ML-r2SCAN+U+rVV10 predicts that triclinic Pb3Fe4V6O24 (space group P-1) has a G of 38 GPa. ML-r2SCAN+rVV10 predicts that Na/Ga site exchange in triclinic Na6GaAs3 (space group P-1) (charge: 0) has a close anti-site pair energy of 1.4 eV. ML-r2SCAN+rVV10 gives amorphous Si58Te42 oxide (remark: a learned potential made the glass) a Young's modulus (Y) of 54 GPa. ML-DFT (r2SCAN) gives a neutral vacant N site in monoclinic Ti6CN2 (space group C2/m) (N-rich growth conditions) an E_form of 4.7 eV. ML-DFT (r2SCAN) predicts that a ZrH/AlN(000-1) Schottky junction has an energy per unit interface area of 1.4 J/m2. ML-r2SCAN+rVV10 predicts that F-43m InSb(110) on P21/m Bi2In4S9(001) (remark: this method failed a lab check) has an ideal work of separation of 0.5 J/m2. ML-r2SCAN+U predicts that Mg2CrAg2F16 (space group R-3) has a high-frequency dielectric constant ε∞ of 3.1. ML-HSE06 with spin–orbit coupling predicts that the GaSb/In0.5Ga0.5As0.375Sb0.625 interface, strained to In0.125Al0.875Sb (001) (remark: this method failed a lab check) has a band offset VBM(GaSb) − VBM(In0.5Ga0.5As0.375Sb0.625) of 0.2 eV. ML-DFT (r2SCAN) gives Al28.1Si10.9O54.9N6.1 glass (remark: a learned potential made the glass) a low-frequency dielectric constant of 8. ML-HSE06 with spin–orbit coupling gives the InAlAs (56.25% In)/MgSe interface, strained to GaSb (001) (remark: this method failed a lab check) a band offset CBM(MgSe) − CBM(In0.5625Al0.4375As) of 0.7 eV. ML-hybrid DFT (HSE06) gives rhombohedral GeVS3 (space group R-3) a predicted VBM–CBM gap of 1.6 eV. ML-DFT (r2SCAN) gives hexagonal CaScAsF2 (space group P63mc) a formation enthalpy of -3.1 eV per atom. ML-DFT (r2SCAN) predicts that cubic ordered AuW0.5Mo0.5 (space group Fm-3m) has a G of 53 GPa. an ML model of a learned potential predicts that amorphous Sr54Si46 oxynitride with 22% N has a dens. of 3.8 g/cc. ML-r2SCAN with HSE06 band edges gives a WRh3/Ga2AsSb(001) Schottky junction (remark: this method failed a lab check) a Schottky barrier to the conduction band of 0.2 eV. ML-DFT (r2SCAN) predicts that hexagonal CaCo2B4Rh2O13 (space group P63mc) has a bulk modulus K of 196 GPa.